Machine-learning estimates, not calculations

crystal & case & method & fixed-charge binding energy (q = 0) [eV] \\
\hline
α-Al2O3 & Cl_i-Li_i complex & surrogate HSE06 & 0.96 \\